# Learned estimates of DFT results for known or invented materials (not first-principles results)

## Sr6CaPt(BO3)6 (space group R-3), N replacing O
ML-r²SCAN with HSE06 band edges results
remark: further charges may be stable
(0/-1) charge transition level below the CBM: 2.01 eV

## film of Pnma YCuS2(100) on P4/nmm SmSF(001)
ML-r²SCAN+rVV10 with HSE06 band edges results
remark: 4f levels left out
conduction band discontinuity ΔEc (positive if higher in the film): 1.47 eV